Surrogate-model predictions

4H-SiC, Nb_Si-V_Si pair in the -1 charge state
functional: ML-estimated r2SCAN
hopping barrier for long-range diffusion: 4.09 eV

rutile GeO2, substitutional Lu on the Ge sublattice beside substitutional La on the Ge sublattice
functional: ML-HSE06
remark: shallow levels aren't counted
(+1/0) level measured from the valence band maximum: 0.56 eV